* RbUO2(PO3)3 (R-3c), neutral O monovacancy (V_O), at the O-rich extreme: ML-r²SCAN unrelaxed defect formation energy 4.1 eV
* Sc5Ti5Sb8Pt6 (P-43m): ML-r²SCAN ⟨ε2^inter⟩ (800–2500 nm) 9